At the ML-r²SCAN level, MgTiWO₆ (magnesium titanium tungsten oxide) [P3, no. 143] shows a bulk modulus of 149 GPa. According to ML-r²SCAN, VFe₂Mo₃Pd₂ intermetallic [Ama2, no. 40] has a bulk modulus of 201 GPa. According to ML-r²SCAN, Y₂Ni₃RuPd₄ intermetallic [P4̄m2, no. 115] has a bulk modulus of 148 GPa. At the ML-r²SCAN+rVV10 level, Ra₃MgTe₂Se₃ [P6₃/mcm, no. 193] shows a bulk modulus of 33 GPa.